| compound | method | CBM of the film relative to the substrate [eV] |
|---|---|---|
| tetragonal HfO₂ (100) on top of rhombohedral Ca₂PI (10-14) | ML-r2SCAN+rVV10 with HSE06 band edges | 0.9 |